Estimates, from a fitted model

compound | ML-estimated bulk modulus B [GPa]
TbB₂Pd₂P 167
InAs0.92P0.08 [F-43m] 60
K₂Ni₂TeO₆ [P6₃/mcm] 68
NaCr(MoO₄)₂ 50
LiNb₅O₁₃ 131
Mg₂PdC₄N₄ 39.4
Sr₆Fe₁₄O₂₇ 91
RbBaF₃ 38.0